crystal & space group & theory & remark & result \\
\hline
Al$_{0.44}$Hf$_{0.26}$Ta$_{0.17}$Sc$_{0.13}$O$_{1.8}$ glass & - & ML-DFT (r2SCAN) & a learned potential made the glass & static dielectric constant 14.7 \\
interface between TiN(001) and Mg$_{2}$SiO$_{4}$(100) (olivine type) & - & ML-r2SCAN+rVV10 with HSE06 band edges & - & electron barrier 2.12 eV \\
β-Al$_{0.75}$Ga$_{1.25}$O$_{3}$/β-Al$_{1.5}$In$_{0.5}$O$_{3}$ heterostructure, coherently strained to (010)-oriented β-In$_{0.25}$Ga$_{1.75}$O$_{3}$ & - & an ML model of a dielectric-dependent hybrid + spin-orbit coupling & this method failed a lab check & electron barrier from the first layer into the second 0.11 eV \\
In$_{0.8125}$Al$_{0.1875}$As$_{0.5}$P$_{0.5}$/Al$_{0.25}$Ga$_{0.75}$Sb heterostructure, coherently strained to (001)-oriented InP$_{0.6875}$Sb$_{0.3125}$ & - & ML-HSE06 + spin-orbit coupling & this method failed a lab check & hole barrier from the first layer into the second -0.68 eV \\
Zr$_{3}$GaC$_{2}$ (zirconium gallium carbide) & P6$_{3}$/mmc & ML-DFT (r2SCAN) & - & bulk modulus 154 GPa \\
Ga2GeSe4 & F222 & ML-DFT (r2SCAN) & - & static dielectric constant 18.7 \\
amorphous Ga2Sn2O7 on GaN & - & ML-r2SCAN with hybrid band edges & a learned potential made the glass; this method failed a lab check & electron barrier -0.77 eV \\
cubic NaCl(100) grown on orthorhombic MgSiN$_{2}$(100) & - & ML-r2SCAN+rVV10 with HSE06 band edges & - & valence offset (film less substrate) -2.22 eV \\
Sc4Rh2CuTi & R-3m & ML-DFT (r2SCAN) & - & bulk modulus 112 GPa \\
interface between Pt$_{3}$Sn(111) and GeO$_{2}$(110) (rutile structure) & - & ML-r2SCAN+rVV10 & this method failed a lab check & work of separation 1.01 J/m² \\
Ca5MnS2O4 & Pmmn & ML-r2SCAN+rVV10 & - & hole mass 9.0 m_e \\
In$_{0.375}$Ga$_{0.625}$As/In$_{0.25}$Al$_{0.75}$P heterostructure, coherently strained to (110)-oriented Al$_{0.0625}$Ga$_{0.9375}$P & - & ML-HSE06 + spin-orbit coupling & this method failed a lab check & electron barrier from the first layer into the second 0.12 eV \\